YSi/InAs(110) interface; ML-r2SCAN; interfacial energy σ: -0.5 J/m²
YPd3 on 3C-SiC(001); ML-r2SCAN; interfacial energy σ: 1.2 J/m²
CuAl/SiGe(001) interface; ML-r2SCAN; interfacial energy σ: 1.1 J/m²
Ca/BeTe(001) interface; ML-r2SCAN; interfacial energy σ: -2.7 J/m²
ScB2/Si(111) interface; ML-r2SCAN; interfacial energy σ: 1.2 J/m²
Li on GaN(0001); ML-r2SCAN; interfacial energy σ: 0.2 J/m²
Mg2Er on InGaAs2(001); ML-r2SCAN; interfacial energy σ: -1.3 J/m²
Zr3Au/α-Ga2O3(0001) interface; ML-r2SCAN; interfacial energy σ: -4.5 J/m²
ScRu/O-terminated diamond(001) interface; ML-r2SCAN; interfacial energy σ: -5.9 J/m²
CuGa2/AlN(10-10) interface; ML-r2SCAN; interfacial energy σ: 1.7 J/m²
WC/Si(001) interface, with interfacial Sn; ML-r2SCAN; interfacial energy σ: 2.4 J/m²
Hf3Si2/4H-SiC(000-1) interface; ML-r2SCAN; interfacial energy σ: 1.8 J/m²
Ni4B3/Si(001) interface; ML-r2SCAN; interfacial energy σ: 0.7 J/m²
MoSi2/AlGaSb2(110) interface; ML-r2SCAN; interfacial energy σ: 1.7 J/m²
AuAl2/AlP(110) interface; ML-r2SCAN; interfacial energy σ: 1.2 J/m²
Pd5In3/Si(001) interface; ML-r2SCAN; interfacial energy σ: 0.4 J/m²
PtGe/ZnSe(110) interface; ML-r2SCAN; interfacial energy σ: 1.1 J/m²
Co2Si/BAs(110) interface; ML-r2SCAN; interfacial energy σ: 1.8 J/m²
La3S4 on InGaAs2(001); ML-r2SCAN; interfacial energy σ: 0.5 J/m²
NiAs2 on AlGaAs2(001); ML-r2SCAN; interfacial energy σ: 1.1 J/m²
RuB2/Si(001) interface, with interfacial Y; ML-r2SCAN; interfacial energy σ: 0.7 J/m²
AuGa2/AlGaAs2(001) interface; ML-r2SCAN; interfacial energy σ: 0.7 J/m²
TaPd3/SiGe(001) interface; ML-r2SCAN; interfacial energy σ: 0.2 J/m²
ScIr2/β-Ga2O3(-201) interface; ML-r2SCAN; interfacial energy σ: -1.2 J/m²